Estimated by a model fitted to DFT

Formula, Method, Remark, Work of separation [J/m²]
antiperovskite Ti₃InN(100) on top of tetragonal MnO₂(110), ML-r2SCAN+rVV10, this method failed a lab check: work of separation, 4.02